Estimated by a model fitted to DFT

When the complex formed by substitutional Te and substitutional vanadium in silicon is calculated with estimated HSE06 hybrid DFT, the binding energy (positive if they attract) (between neutral defects) is 1.45 eV.
When the complex formed by Be incorporated on the Si sublattice and vanadium incorporated on the C sublattice in 4H-silicon carbide is calculated with ML-estimated HSE06 hybrid DFT, the binding energy (positive if they attract) (Be_Si(0) + vanadium_C(+1) → Be_Si–vanadium_C(+1)) is 2.98 eV.
When the complex formed by Na incorporated on the Al sublattice and a native O interstitial in alpha-alumina is calculated with surrogate HSE06 hybrid DFT, the binding energy (positive if they attract) (Na_Al(-2) + O_i(-2) → Na_Al–O_i(-4)) is -0.69 eV.
We ran surrogate HSE06 hybrid DFT on the complex formed by N incorporated on the O sublattice and an interstitial N atom in baddeleyite-type hafnium oxide and found that its binding energy (positive if they attract) (N_O(-1) + N_i(+2) → N_O–N_i(+1)) is 1.96 eV.
When the complex formed by Li incorporated on the Al sublattice and a native N interstitial in aluminum nitride is calculated with estimated HSE06 hybrid DFT, the binding energy (positive if they attract) (Li_Al(-1) + N_i(+1) → Li_Al–N_i(0)) is 2.55 eV.
We ran ML-estimated HSE06 hybrid DFT on the complex formed by Ge incorporated on the Y sublattice and S incorporated on the O sublattice in C-type yttrium oxide and found that its binding energy (positive if they attract) (Ge_Y(-3) + S_O(0) → Ge_Y–S_O(-3)) is 1.26 eV.
We ran ML-estimated HSE06 hybrid DFT on the complex formed by Ta incorporated on the Ga sublattice and an interstitial F atom in IGZO (space group P2/m, No. 10) (ordered alloy phase) and found that its binding energy (positive if they attract) (Ta_Ga(+2) + F_i(-1) → Ta_Ga–F_i(+1)) is 1 eV.
We ran ML-estimated HSE06 hybrid DFT on the complex formed by Hf incorporated on the Ge sublattice and S incorporated on the O sublattice in quartz-type germanium dioxide and found that its binding energy (positive if they attract) (between neutral defects) is -0.24 eV.
We ran estimated HSE06 hybrid DFT on the complex formed by C incorporated on the N sublattice and an interstitial Ni atom in h-boron nitride and found that its binding energy (positive if they attract) (between neutral defects) is 2.43 eV.
We ran ML-HSE06 hybrid DFT on Ca on Ga's site next to Fe on Ga's site in CuAu-I ordered InGaAs2 (space group P-4m2) (an ordered alloy) and found that its binding energy (positive if they attract) (Fermi level at the valence band's top) is 0.18 eV.
When the complex formed by an As-on-B antisite and Li incorporated on the B sublattice in cubic boron arsenide is calculated with ML-HSE06 hybrid DFT, the binding energy (positive if they attract) (between neutral defects) is 2.74 eV.
When the complex formed by B incorporated on the Be sublattice and Cl incorporated on the O sublattice in wurtzite beryllium oxide is calculated with ML-estimated HSE06 hybrid DFT, the binding energy (positive if they attract) (B_Be(-3) + Cl_O(+1) → B_Be–Cl_O(-2)) is 4.42 eV.
When Zr on Zn's site next to Zr on Zn's site in zinc-blende ZnSe (space group F-43m) is calculated with ML-estimated HSE06 hybrid DFT, the binding energy (positive if they attract) (between neutral defects) is 0.04 eV.
When Si on N's site next to Sn on Si's site in β-Si3N4 (space group P63/m) is calculated with estimated HSE06 hybrid DFT, the binding energy (positive if they attract) (between neutral defects) is 1.7 eV.
When As on Zr's site next to interstitial O in monoclinic ZrO2 (space group P21/c) is calculated with surrogate HSE06 hybrid DFT, the binding energy (positive if they attract) (As_Zr(+1) + O_i(+1) → As_Zr–O_i(+2)) is 0.21 eV.
When the complex formed by B incorporated on the Si sublattice and In incorporated on the Zr sublattice in zircon-type ZrSiO₄ is calculated with ML-HSE06 hybrid DFT, the binding energy (positive if they attract) (B_Si(+1) + In_Zr(-1) → B_Si–In_Zr(0)) is 1.01 eV.
We ran estimated HSE06 hybrid DFT on the complex formed by C incorporated on the O sublattice and Cd incorporated on the Cu sublattice in cuprite (cuprous oxide) and found that its binding energy (positive if they attract) (C_O(-1) + Cd_Cu(+1) → C_O–Cd_Cu(0)) is 1.18 eV.
We ran ML-predicted HSE06 hybrid DFT on Sc on Si's site next to interstitial vanadium (V, which isn't a vacancy) in HfSiO4 (space group I41/amd) and found that its binding energy (positive if they attract) (Sc_Si(-1) + vanadium_i(+2) → Sc_Si–vanadium_i(+1)) is 1.24 eV.
When the complex formed by Mn incorporated on the Ga sublattice and Si incorporated on the Sb sublattice in gallium antimonide is calculated with estimated HSE06 hybrid DFT, the binding energy (positive if they attract) (Mn_Ga(0) + Si_Sb(-1) → Mn_Ga–Si_Sb(-1)) is 0.04 eV.
When the complex formed by F incorporated on the O sublattice and Na incorporated on the Ga sublattice in beta-gallium oxide is calculated with ML-HSE06 hybrid DFT, the binding energy (positive if they attract) (between neutral defects) is 4.35 eV.
We ran surrogate HSE06 hybrid DFT on the complex formed by B incorporated on the Sn sublattice and B incorporated on the Sn sublattice in alpha-tin monoxide and found that its binding energy (positive if they attract) (B_Sn(+1) + B_Sn(+1) → B_Sn–B_Sn(+2)) is 0.54 eV.
We ran ML-estimated HSE06 hybrid DFT on F on Ca's site next to N on F's site in CaF2 (space group Fm-3m) and found that its binding energy (positive if they attract) (F_Ca(-1) + N_F(-1) → F_Ca–N_F(-2)) is 2.12 eV.
We ran ML-HSE06 hybrid DFT on Ga on S's site next to Re on W's site in 2H-WS2 (space group P63/mmc) and found that its binding energy (positive if they attract) (Ga_S(-1) + Re_W(+1) → Ga_S–Re_W(0)) is 1.08 eV.
We ran surrogate HSE06 hybrid DFT on B on Sn's site next to interstitial Li in rutile SnO2 (space group P42/mnm) and found that its binding energy (positive if they attract) (B_Sn(+1) + Li_i(+1) → B_Sn–Li_i(+2)) is 0.48 eV.
We ran ML-predicted HSE06 hybrid DFT on interstitial Cl next to interstitial vanadium (V, which isn't a vacancy) in Si2N2O (space group Cmc21) and found that its binding energy (positive if they attract) (Cl_i(0) + vanadium_i(+1) → Cl_i–vanadium_i(+1)) is 2.29 eV.
We ran surrogate HSE06 hybrid DFT on P on Ga's site next to P on Ga's site in wurtzite GaN (space group P63mc) and found that its binding energy (positive if they attract) (between neutral defects) is 0.89 eV.
We ran surrogate HSE06 hybrid DFT on Lu on La's site next to interstitial Li in hexagonal La2O3 (space group P-3m1) and found that its binding energy (positive if they attract) (between neutral defects) is 0.23 eV.
When Re on Ti's site next to interstitial Ti in anatase TiO2 (space group I41/amd) is calculated with ML-estimated HSE06 hybrid DFT, the binding energy (positive if they attract) (Re_Ti(0) + Ti_i(+2) + 2 e⁻ → Re_Ti–Ti_i(0)) is 0.68 eV.
When the complex formed by Ca incorporated on the In sublattice and F incorporated on the O sublattice in cubic indium oxide is calculated with ML-HSE06 hybrid DFT, the binding energy (positive if they attract) (Fermi level at mid-gap) is 0.73 eV.
We ran estimated HSE06 hybrid DFT on the complex formed by Ba incorporated on the Si sublattice and Ge incorporated on the Si sublattice in α-quartz silica (space group P3₂21, No. 154) and found that its binding energy (positive if they attract) (between neutral defects) is 0.56 eV.
We ran estimated HSE06 hybrid DFT on the complex formed by Si incorporated on the Ga sublattice and an interstitial Mn atom in gallium phosphide and found that its binding energy (positive if they attract) (Si_Ga(+1) + Mn_i(-1) → Si_Ga–Mn_i(0)) is 0.6 eV.
We ran surrogate HSE06 hybrid DFT on the complex formed by Be incorporated on the La sublattice and Ge incorporated on the La sublattice in rhombohedral lanthanum aluminate and found that its binding energy (positive if they attract) (Be_La(-1) + Ge_La(+1) → Be_La–Ge_La(0)) is 0.66 eV.